Al2Ir2Ba (P4/nmm), (001)-oriented surface by ML-r²SCAN+rVV10 -> work function 2.01 eV
HgScDy (Pnma), (101)-oriented surface by ML-DFT (r2SCAN) -> work function 3.33 eV
Ac2GeTe (Pm), (110)-oriented surface by ML-r²SCAN+rVV10 -> work function 3.21 eV
Zr3MgC (P3m1), (01-12)-oriented surface by ML-DFT (r2SCAN) -> work function 3.50 eV